Values estimated by a neural network for possibly hypothetical materials (not calculations).

ML-r²SCAN run on RbAgCO3 (Ibca) finished: conduction-band effective mass along c = 1.99 m_e
ML-r2SCAN+rVV10 run on RaSrTeO (R3m) finished: conduction-band effective mass along c = 0.46 m_e
ML-r2SCAN+rVV10 run on ZnIn4P4Se (R3m) finished: conduction-band effective mass along c = 0.101 m_e
ML-r²SCAN run on cesium silver gold oxide Cs2AgAuO4 (Amm2) finished: conduction-band effective mass along c = 3.0 m_e
ML-r²SCAN run on HfMgBi6S2O18 (C2) finished: conduction-band effective mass along c = 0.70 m_e
ML-r2SCAN+U run on C2H6O6Sr (R32) finished: conduction-band effective mass along c = 3.5 m_e
ML-r²SCAN run on RbNa(BH4)2 (P3m1) finished: conduction-band effective mass along c = 0.80 m_e
ML-r²SCAN run on YCu3Sc2S6 (P31m) finished: conduction-band effective mass along c = 1.55 m_e